Crystal	Symmetry	Functional	Result
HfO(CO3)	Pbca	ML-hybrid DFT (HSE06)	predicted band gap 6.00 eV
Cs2KGe3I9	P31c	ML-r2SCAN+rVV10	hole mass 0.250 m_e